Rough figures, taken from calculations and perturbed at random.

The transition level below conduction band (0/-1) obtained with approximate HSE for the (Vac_Si + H_i) complex in 3C-SiC (F-43m, cubic) (remark: v_Si–H_i can rearrange into a lower defect) is about 0.3 eV.
The approximate r²SCAN data give the segregation energy (from the interior of Si0.5Ge0.5) for Ga substituting for Ge or Si at the Si0.5Ge0.5/Si(110) heterointerface (1.19 x 10^14 cm^-2) (remark: the alloy is an ordered stand-in) as 0.0 eV.
Here the transition level above valence band (-1/-2) for Si on Ga's site next to a vacancy of In in CuAu-I ordered InGaAs2 (P-4m2, an ordered alloy) (remark: Si_Ga–v_In(-1) can rearrange into a lower defect; Si_Ga–v_In(-2) can rearrange into a lower defect; Si_Ga–v_In can rearrange into a lower defect) is given by approximate HSE as 0.67 eV.
For the Σ5(210) grain boundary of Ir doped interstitially with P at site 1, the segregation energy per defect at the approximate r²SCAN (VASP, on a learned potential's structure, coarse mesh) level of theory is about -2.21 eV.
In approximate r²SCAN, the lowest energy found relative to the nearest pair (charge +1, 3.75 Å apart) associated with the (F_O + Ge_Zr) complex in monoclinic ZrO2 is about 0.29 eV.
With the approximate HSE functional, the binding energy (positive if they attract) (Fermi level at the valence band's top) for S on O's site next to Sn on Zn's site in wurtzite ZnO (P63mc) (remark: the host may rearrange around S_O(+2)) works out to 0.1 eV.
With exchange and correlation described by approximate r²SCAN+rVV10 with HSE06 band edges, the electron barrier from the lower sheet into the upper for a vertical In2Se3-up/SnSe heterostructure of monolayers (remark: unreliable, as it has next to no gap) is -1.4 eV.
For a Σ9(221) boundary in copper with sulfur substituting for the host atom at the large-volume site, approximate r²SCAN (VASP, on a learned potential's structure, cutoff ev: 450, mesh ang: 32) gives the segregation energy per defect as about -0.57 eV.
With exchange and correlation described by approximate HSE06 + spin-orbit coupling, the segregation energy from the bulk for Sb for Si in plane 1 (site 1, with 4 Si as neighbours) at a contact of amorphous Ti0.50Si0.50 on Si, sample 20 is about -0.9 eV.
Estimated binding energy (positive if they attract) (between neutral defects) for P on S's site next to Ta on Mo's site in 2H-MoS2 (P63/mmc) (approximate HSE): 0.13 eV.
The short answer is that the approximate HSE migration barrier (in all three dimensions) for tantalum hopping between interstitial positions in GaP (doubly positive, unpaired electrons: 3) (remark: If the spin changes on the way, to 1 unpaired electrons, the barrier in r2SCAN could be as low as 1.89 eV; If the spin changes on the way, to 1 unpaired electrons, the barrier in HSE06 could be as low as 2.06 eV) is about 1.9 eV.
